Task: estimate the ML-r²SCAN result for tetragonal ZrCo<sub>2</sub>RuB [P4mm, no. 99].
Answer: predicted band gap 0.00 eV

Task: estimate the ML-r2SCAN+U result for KPu4Tl7Br8Cl16 [I222].
Answer: predicted band gap 0.91 eV

Q: What does ML-r²SCAN give for monoclinic Ag<sub>2</sub>Ga<sub>3</sub>Pt<sub>3</sub> [C2/m, no. 12]?
A: The predicted band gap is 0.00 eV.

Task: estimate the ML-r2SCAN+rVV10 result for rhombohedral ZnNb<sub>2</sub>Te<sub>4</sub> [R3m, no. 160].
Answer: predicted band gap 0.00 eV

Task: estimate the ML-r2SCAN+rVV10 result for orthorhombic La<sub>8</sub>Zn<sub>5</sub>P [Pmc2<sub>1</sub>, no. 26].
Answer: predicted band gap 0.00 eV

Task: estimate the ML-r²SCAN result for tetragonal CoNi<sub>12</sub>Rh<sub>3</sub> [P4/mmm, no. 123].
Answer: predicted band gap 0.00 eV

Task: estimate the ML-r²SCAN result for rhombohedral Ca<sub>4</sub>CuO<sub>5</sub> [R-3m, no. 166].
Answer: predicted band gap 0.69 eV

Q: What does ML-r²SCAN give for Fe9V [P4/mmm]?
A: The predicted band gap is 0.00 eV.

Q: What does ML-r2SCAN+rVV10 give for monoclinic Zr<sub>2</sub>GaSb<sub>2</sub>Au [Pc, no. 7]?
A: The predicted band gap is 0.00 eV.

Task: estimate the ML-r2SCAN+rVV10 result for rhombohedral RbIrTe<sub>2</sub> [R-3m, no. 166].
Answer: predicted band gap 0.98 eV

Q: What does ML-r²SCAN give for Mo2Os2N [P63/mmc]?
A: The predicted band gap is 0.00 eV.

Q: What does ML-r²SCAN give for spinel MnRh<sub>2</sub>O<sub>4</sub>?
A: The predicted band gap is 1.28 eV.

Q: What does ML-LDA give for tetragonal Mg<sub>2</sub>Tl<sub>2</sub>Ir<sub>4</sub>Pb<sub>2</sub>O<sub>15</sub> [P4<sub>2</sub>/mnm, no. 136]?
A: The predicted band gap is 0.00 eV.

Task: estimate the ML-r2SCAN+rVV10 result for trigonal K<sub>6</sub>Ta<sub>4</sub>HgSb<sub>2</sub>S<sub>2</sub>O<sub>14</sub> [P-31m, no. 162].
Answer: predicted band gap 1.16 eV

Q: What does ML-r²SCAN give for cubic LiRaLaSO<sub>6</sub> [F-43m, no. 216]?
A: The predicted band gap is 4.02 eV.

Task: estimate the ML-r²SCAN result for hexagonal Sc<sub>2</sub>ZnS [P6<sub>3</sub>/mmc, no. 194].
Answer: predicted band gap 0.00 eV